Compound  Symmetry  Functional  Predicted direct band gap [eV]
CoAcH6  R-3m  ML-HSE  3.81